To the reader: each result here is what a machine-learned model estimates the named functional would give, not a calculation or measurement. Some random noise has been added.

System: the first-neighbour pair formed by an extra N atom between lattice sites and Re on the Hf sublattice in monoclinic HfO2; functional: estimated HSE06; binding energy (separated minus paired, all defects neutral): 2.2 eV.
The estimated HSE06 prediction for the complex binding energy (sum of the two neutral formation energies minus that of the neutral pair) of a pair of adjacent defects in SiGe, ordered as zinc blende (the real alloy is random) comprising As at a site normally held by Si and Se occupying one Si site is 0.3 eV.
Estimated HSE06 | an extra Fe atom between lattice sites bound to the vacancy-centred Se4V cluster in Si | capture energy (drop in energy on adding one neutral interstitial to the neutral cluster) | about 1.2 eV
The estimated HSE06 prediction for the binding energy of the Se_Si substitutional defect adjacent to Te substituting for Si in silicon (remark: all defects neutral) is 1.7 eV.
When interstitial Li bound to the vacancy-centred S2V cluster in Si (Fd-3m) is treated with estimated HSE06, the attachment energy (one extra neutral interstitial joining a neutral cluster, positive if bound) is 2.02 eV.
Result for the Tl(0001)-on-Fe2P-type Pd2Si(0001) interface carrying F impurities at 3.5e14 cm⁻² (remark: not checked against measurements), estimated r2SCAN level, work of separation after relaxation: about 1.2 J/m².
